Learned estimates of DFT results for materials that may not exist (not simulated directly):

Q: What does ML-DFT-r2SCAN give for Cr3 Ir5 Si10 Y2 (R-3)?
A: The rms Fermi velocity is 2.40 ×10⁵ m/s.

Q: What does ML-r²SCAN+rVV10 give for Bi1 Sb1 Sn2 Te4 (P2/m)?
A: The rms Fermi velocity is 5.55 ×10⁵ m/s.

Task: estimate the ML-r²SCAN+rVV10 result for Cr1 Mo2 Se6 (C2/m).
Answer: rms Fermi velocity 2.89 ×10⁵ m/s

Q: What does ML-DFT-r2SCAN give for In2 La3 Zr4 (C2/m)?
A: The rms Fermi velocity is 2.37 ×10⁵ m/s.

Q: What does ML-DFT-r2SCAN give for Zr2TiZnGaRh7 (C2/m)?
A: The rms Fermi velocity is 3.71 ×10⁵ m/s.

Q: What does ML-DFT-r2SCAN give for Sc5CuAu4 (P4/mmm)?
A: The rms Fermi velocity is 5.79 ×10⁵ m/s.

Task: estimate the ML-DFT-r2SCAN result for Au1 Pd5 Sn2 (Pbam).
Answer: rms Fermi velocity 4.30 ×10⁵ m/s

Q: What does ML-DFT-r2SCAN give for VAuAlC (P-6m2)?
A: The rms Fermi velocity is 4.21 ×10⁵ m/s.

Q: What does ML-DFT-r2SCAN give for Ca6 Ir1 Pt1 (Amm2)?
A: The rms Fermi velocity is 4.13 ×10⁵ m/s.

Task: estimate the ML-DFT-r2SCAN result for Mo2 Nb7 Si4 Ta3 Ti9 (C2/m).
Answer: rms Fermi velocity 2.03 ×10⁵ m/s

Q: What does ML-DFT-r2SCAN give for BaCrCuAs2 (I-4m2)?
A: The rms Fermi velocity is 3.96 ×10⁵ m/s.

Task: estimate the ML-DFT-r2SCAN result for Ga2 Pd5 (Cccm).
Answer: rms Fermi velocity 5.47 ×10⁵ m/s

Task: estimate the ML-DFT-r2SCAN result for Ba2 Bi1 Pd4 Sn3 (P-4m2).
Answer: rms Fermi velocity 5.46 ×10⁵ m/s

Q: What does ML-DFT-r2SCAN give for Al2 Ge1 Ru5 Sc2 (P4/mbm)?
A: The rms Fermi velocity is 3.37 ×10⁵ m/s.

Task: estimate the ML-DFT-r2SCAN result for Cu1 Rh1 (P4/mcc).
Answer: rms Fermi velocity 4.05 ×10⁵ m/s

Task: estimate the ML-DFT-r2SCAN result for La4RuGe8 (Pmm2).
Answer: rms Fermi velocity 4.00 ×10⁵ m/s

Q: What does ML-DFT-r2SCAN give for Ag1 Bi4 La2 Pd3 (P-4m2)?
A: The rms Fermi velocity is 5.48 ×10⁵ m/s.

Q: What does ML-r²SCAN+rVV10 give for Ca2 N1 P1 Sn1 Zn2 (I4mm)?
A: The rms Fermi velocity is 6.77 ×10⁵ m/s.

Task: estimate the ML-DFT-r2SCAN result for Ca2 Ga1 Ni1 Zn1 (Imm2).
Answer: rms Fermi velocity 5.29 ×10⁵ m/s

Q: What does ML-DFT-r2SCAN give for ScMgPt6 (P4/mmm)?
A: The rms Fermi velocity is 4.47 ×10⁵ m/s.

Task: estimate the ML-r²SCAN+rVV10 result for As1 Bi4 Y5 (I4/mmm).
Answer: rms Fermi velocity 5.63 ×10⁵ m/s

Task: estimate the ML-r²SCAN+rVV10 result for As3 Ba2 Pb1 Zr3 (P4mm).
Answer: rms Fermi velocity 3.61 ×10⁵ m/s

Task: estimate the ML-DFT-r2SCAN result for Cu2 Ni1 Sc4 (R-3m).
Answer: rms Fermi velocity 3.22 ×10⁵ m/s

Q: What does ML-DFT-r2SCAN give for Bi1 Ge1 Pr2 (Amm2)?
A: The rms Fermi velocity is 4.40 ×10⁵ m/s.

Q: What does ML-r²SCAN+rVV10 give for La4 O2 Pt1 S1 (P2/m)?
A: The rms Fermi velocity is 3.32 ×10⁵ m/s.

Q: What does ML-r²SCAN+rVV10 give for Al1 Au1 Pt1 Te3 (Cmcm)?
A: The rms Fermi velocity is 5.27 ×10⁵ m/s.

Task: estimate the ML-r²SCAN+U result for O6 Ru2 V1 (C2/m).
Answer: rms Fermi velocity 1.98 ×10⁵ m/s

Task: estimate the ML-DFT-r2SCAN result for LaCa5Mg2 (Immm).
Answer: rms Fermi velocity 2.85 ×10⁵ m/s

Q: What does ML-DFT-r2SCAN give for Rh1 Sn2 Ti6 (P-62m)?
A: The rms Fermi velocity is 2.15 ×10⁵ m/s.

Q: What does ML-DFT-r2SCAN give for Cu4 La1 P2 (P4_2/mnm)?
A: The rms Fermi velocity is 5.38 ×10⁵ m/s.

Q: What does ML-DFT-r2SCAN give for Ti1 Tl3 Zr4 (I4/mmm)?
A: The rms Fermi velocity is 2.55 ×10⁵ m/s.

Q: What does ML-DFT-r2SCAN give for B8 Co2 Zn1 (C2/m)?
A: The rms Fermi velocity is 2.72 ×10⁵ m/s.